Learned estimates of DFT results for materials that may not exist:

With ML-r2SCAN, we obtain for SrGa2As2 [P21/c] an E(VB) − E(VB−1) of 0.036 eV.
Calculations on Rb2Pt(CN)4Cl2 [P2_1/c, #14] with ML-r2SCAN yield an E(VB) − E(VB−1) of 0.001 eV.